Estimates, from a fitted model

# ML-estimated stiffness coefficient C13 [GPa]; ML-estimated average atomic volume [Å³]
As4Ge3 = 31, 23
CaH2S2 = 9, 18.4
Br2S3Si2 (R-3, rhombohedral) = 6.1, 28
KFe3AuCl13 = 9, 26